# Surrogate-model predictions for materials that may not exist

ML-r2SCAN+rVV10 gives Im-3m Ir3Ge7(110) on Fm-3m Mg2Ge(111) (remark: this method failed a lab check) a work of separation of 1.5 J/m².

ML-r2SCAN+rVV10 gives the Fd-3m NdPt<sub>2</sub>(110)/F-43m cadmium selenide (110) interface, coincidence cell 2 (remark: this method failed a lab check) a work of separation of 1.6 J/m².